Properties predicted by machine learning for possibly hypothetical materials (not first-principles results).

At the ML-r²SCAN+rVV10 level, melt-quenched amorphous SiO₂-ZrO₂-BaO-Al₂O₃ (molar ratio 50.8:30.7:12.7:5.8) (remark: a learned potential made the glass) shows a ΔE_form of -3.25 eV per atom. At the ML-r²SCAN+rVV10 level, amorphous Ta86Ti14 oxide (remark: a learned potential made the glass) shows a ΔE_form of -3.06 eV per atom. At the ML-r²SCAN+rVV10 level, melt-quenched amorphous Sn₀.₆₆B₀.₂₆Ca₀.₀₈O₀.₇N₀.₇₃ (remark: a learned potential made the glass) shows a ΔE_form of -1.10 eV per atom. According to ML-r²SCAN+rVV10, melt-quenched amorphous SiO₂-MgO-B₂O₃ (molar ratio 67:24.9:8.1) (remark: a learned potential made the glass) has a ΔE_form of -2.90 eV per atom. At the ML-r²SCAN+rVV10 level, melt-quenched amorphous Al₂O₃-In₂O₃-ZnO-SnO₂ (molar ratio 33.3:29.3:21.1:16.3) (remark: a learned potential made the glass) shows a ΔE_form of -2.33 eV per atom. According to ML-r²SCAN+rVV10, melt-quenched amorphous ZnO-Ga₂O₃ (molar ratio 89.5:10.5) (remark: a learned potential made the glass) has a ΔE_form of -1.64 eV per atom. According to ML-r²SCAN+rVV10, melt-quenched amorphous Y₂O₃-doped Al₂O₃ (16 mol% Y₂O₃) (remark: a learned potential made the glass) has a ΔE_form of -3.34 eV per atom. According to ML-r2SCAN, a-Nb₇₅La₁₃Hf₁₂ (remark: a learned potential made the glass) has a ΔE_form of 0.21 eV per atom. At the ML-r²SCAN+rVV10 level, melt-quenched amorphous GeO₂-K₂O (molar ratio 86.4:13.6) (remark: a learned potential made the glass) shows a ΔE_form of -1.81 eV per atom. At the ML-r²SCAN+rVV10 level, melt-quenched amorphous B₂₁C₃₆Si₄₃ (1.547 g/cc) (remark: a learned potential made the glass) shows a ΔE_form of 0.40 eV per atom. According to ML-r²SCAN+rVV10, melt-quenched amorphous Si₀.₈₈Al₀.₁₂O₀.₈₁N₀.₇₅ (remark: a learned potential made the glass) has a ΔE_form of -1.97 eV per atom. At the ML-r²SCAN+rVV10 level, amorphous Sn50Ni29W13In8 oxide (remark: a learned potential made the glass) shows a ΔE_form of -1.81 eV per atom. According to ML-r²SCAN+rVV10, melt-quenched amorphous Te₅₄Se₂₂Ge₁₈Ag₆ (remark: a learned potential made the glass) has a ΔE_form of 0.01 eV per atom. According to ML-r²SCAN+rVV10, amorphous B44Si34Al22 oxide (remark: a learned potential made the glass) has a ΔE_form of -2.80 eV per atom. At the ML-r²SCAN+rVV10 level, amorphous Ge28Y5Se67 (remark: a learned potential made the glass) shows a ΔE_form of -0.29 eV per atom. According to ML-r²SCAN+rVV10, amorphous Ge96Bi4 oxide (remark: a learned potential made the glass) has a ΔE_form of -1.69 eV per atom. According to ML-r²SCAN+rVV10, amorphous Sb12As8Ge8Se72 (remark: a learned potential made the glass) has a ΔE_form of -0.08 eV per atom. According to ML-r²SCAN+rVV10, melt-quenched amorphous Zr₀.₈₁P₀.₁₉O₁.₂₃N₀.₅₈ (remark: a learned potential made the glass) has a ΔE_form of -2.80 eV per atom. According to ML-r²SCAN+rVV10, amorphous N63H37 at 1.715 g/cm³ (remark: a learned potential made the glass) has a ΔE_form of -0.15 eV per atom. At the ML-r2SCAN level, a-Co₅₄P₂₂Ga₁₈B₆ (remark: a learned potential made the glass) shows a ΔE_form of -0.17 eV per atom. At the ML-r²SCAN+rVV10 level, amorphous Ge12Sb8In7Te73 (remark: a learned potential made the glass) shows a ΔE_form of 0.00 eV per atom. At the ML-r²SCAN+rVV10 level, amorphous Si49Ge31Ga11Nb9 oxide (remark: a learned potential made the glass) shows a ΔE_form of -2.46 eV per atom. According to ML-r²SCAN+rVV10, melt-quenched amorphous SiO₂-Y₂O₃-Al₂O₃ (molar ratio 81.7:14.2:4.1) (remark: a learned potential made the glass) has a ΔE_form of -3.19 eV per atom. According to ML-r²SCAN+rVV10, melt-quenched amorphous S₄₃Se₃₁As₂₆ (remark: a learned potential made the glass) has a ΔE_form of 0.01 eV per atom.